Values estimated by a neural network for possibly hypothetical materials (not calculations).

With ML-r²SCAN+U, we obtain for LiCo(GeO₃)₂ in R-3 an E_f of -1.79 eV per atom. Calculations on Rb2CdOF2 in Immm with ML-r²SCAN+rVV10 yield an E_f of -2.22 eV per atom. With ML-r²SCAN+rVV10, we obtain for 1L-phosphorene on a CoSi₂(110) electrode an unrelaxed interfacial cleavage energy of 1.93 J/m^2. Calculations on ZnFe₃Co₃Sb in P-31m with ML-PBEsol yield a resistivity ρ at 300 K of 14.7 μΩ-cm. Calculations on hydrogen at an interstitial site in Sc₆WO₁₂ in R-3 with ML-r²SCAN with HSE06 band edges (remark: further charges may be stable) yield a transition level ε(+1/0) measured from the VBM of 3.71 eV. With ML-PBEsol, we obtain for HfZr₇Mn₈Fe₅₆ in P-6 a resistivity ρ at 300 K of 80 μΩ-cm. With ML-r2SCAN, we obtain for RbSiSbO₆ in C2/c an E_f of -1.89 eV per atom. Calculations on Sc3Cu2V2 in I4/mmm with ML-r2SCAN yield a shear modulus of elasticity of 42.4 GPa. Calculations on Bi₂AuP₂O in C2/m with ML-HSE06 yield an E_f of -0.34 eV per atom. With ML-r²SCAN+rVV10, we obtain for a Mg(0001)/rutile-type GeO₂(101) stack (remark: this method failed a lab check) a work of separation (WoS) of 3.02 J/m^2. Calculations on Pnma SrSnO₃(010) covered by I4₁/amd YSi₂(101) with ML-r²SCAN+rVV10 with HSE06 band edges (remark: this method failed a lab check) yield an n-type SBH of 0.02 eV. With ML-PBEsol, we obtain for Mg8Pt3In3 in P4/mmm a shear modulus of elasticity of 26.7 GPa.